Estimates from a network trained on simulations for possibly hypothetical materials

| formula | space group | functional | remark | ω$_{max}$(Γ) [cm^-1] |
|---|---|---|---|---|
| Na$_2$[B(OH)$_4$]Cl | P4/nmm, no. 129 | ML-DFT (r2SCAN) | without LO-TO splitting | 3706 |
| CaAlO(BO$_3$) | Ccc2, no. 37 | ML-DFT (r2SCAN) | without LO-TO splitting | 1398 |
| Sr$_2$IrSn$_2$O$_8$ | C2/m, no. 12 | ML-r2SCAN+U | without LO-TO splitting | 638 |
| triclinic PtBaO3 | #1 | ML-r2SCAN+U | without LO-TO splitting | 644 |
| Zr$_5$Te$_4$ | I4/m, no. 87 | ML-DFT (r2SCAN) | without LO-TO splitting | 217 |
| Ca$_3$PbSe$_4$ | Pm, no. 6 | ML-r2SCAN+rVV10 | without LO-TO splitting | 216 |
| TiSi$_{15}$C$_{16}$ | I$\bar{4}$3m, no. 217 | ML-DFT (r2SCAN) | without LO-TO splitting | 943 |
| Cr$_4$Se$_7$SO$_{24}$ | P4/mbm, no. 127 | ML-r2SCAN+U | without LO-TO splitting | 1048 |